Estimates, from a fitted model

# ML-estimated lattice constant c [Å]; ML-estimated thermal conductivity [W/(cm K)]; ML-estimated volume per atom [Å³]; ML-estimated compression modulus [GPa]; ML-estimated fusion temperature [K]
Eu2Au2Ge [P4/mbm] 5.36 0.106 24.1 64 1300
BH₃I₃LiSiTe [R3c] 11.89 0.0096 25.0 10.7 510
Mg₀.₆Zn₀.₄Br₂ [P3̄m1] 10.41 0.0115 27.2 20.1 760
TlCeSe2 [R-3m] 19.92 0.0106 30.6 38.2 1500
Hf₀.₈₂Ti₀.₁₈Te₂ [P3̄m1] 9.26 0.0170 29.1 29.7 1500
GdMgAs0.99P0.01O [P4/nmm] 9.93 0.0375 18.44 84 2000
K₁.₈Na₀.₂MgC₂O₆ [R3̄m] 18.75 0.0232 12.23 56 1000
Ba₂O₄Sb [I4/mmm] 16.24 0.051 16.68 106 1700
As₃Ba₃BrCa₂O₁₂ [P6₃/m] 7.93 0.0160 16.35 71 1700
CuNbSe2 [I-42d] 10.32 0.0194 18.97 80 1300
AgO₆OsSr₂ [I4/m] 8.98 0.0143 13.62 122 1500
Cl₂O₉Sr₅Ta₂ [P6₃/mmc] 12.78 0.0201 17.50 69 2100
BiDy₂Se₂ [I4/mmm] 14.10 0.104 27.1 53 1800
Nb₂In₀.₇₈CSn₀.₂₂ [P6₃/mmc] 17.64 0.169 15.60 170 2100